None of the values below was calculated or measured; each is a machine-learned estimate of what the named method would yield. Some random noise has been added.

The ML-predicted HSE06 result for the E_bind (neutral defects, energy released on pairing) of a Ba–Mn defect pair (Ba_Ga–Mn_i) in 3C-GaP is 2.8 eV.
Modelling the Au_i defect trapped by the Be4V complex in diamond cubic Si (Fd-3m) with ML-predicted HSE06, one finds that the incremental binding energy (separate cluster and interstitial minus the combined complex, all neutral) is 4.0 eV.
Based on ML-predicted r2SCAN, the relaxed work of separation (cost per unit area of detaching the film, with the impurity on the more favourable face) for the TiN(001)/ReB2(11-20) boundary decorated with an amount of oxygen equivalent to 0.29 ML (remark: not checked against measurements) is estimated at 1.25 J/m2.
For a system consisting of an interface between ZrGe and Si(111) containing an interstitial molybdenum atom (remark: an idealized interface), the ML-predicted r2SCAN interfacial segregation energy is -2.0 eV.
If you need the binding energy Eb (neutral defects, energy cost of separating the pair) for C on N's site next to interstitial Cr in h-BN (P63/mmc), ML-predicted HSE06 gives 4.03 eV.
The short answer is that the ML-predicted HSE06 E_b (neutral defects, > 0 is attractive) for the La_Zn–B_i complex in ZnTe is 1.0 eV.
Estimated relaxed film-substrate work of separation for an overlayer of Tl(0001) on Na2O(111) with a sheet density of 3.3e14 sulfur atoms per cm² at the buried interface (remark: not checked against measurements) (ML-predicted r2SCAN): about 0.4 J/m2.
Entry for fluorine at an interstitial site at the Mg/Si(111) interface (remark: an idealized interface): ML-predicted r2SCAN segregation energy (energy change on moving the dopant from inside the semiconductor to its most stable interface site) = -3.00 eV.
Result for the gold–sulfur complex (Auᵢ–S_{O}) in alpha-aluminium oxide, ML-predicted HSE06 level, binding energy (positive if they attract) (between neutral defects): about 0.2 eV.
